At the ML-r2SCAN+U level, CaCo3V4O12 (P1) shows a zero point energy of 66.0 meV/atom.